According to ML-r2SCAN+rVV10, arsenic(III) sulfide (P-3m1, No. 164) (T = 300 K) has a median free path (heat carriers) of 10.2 nm.